Machine-learning estimates for materials that may not exist (not simulated directly):

ML-r2SCAN+rVV10 with HSE06 band edges gives the HfO2(−111) (baddeleyite type)–Pt3Sn(111) interface an E_c − E_F at the interface of 2.5 eV. ML-HSE06 gives Eu1 F6 Na1 Rb2 in P2_1/c a predicted energy gap of 5.1 eV.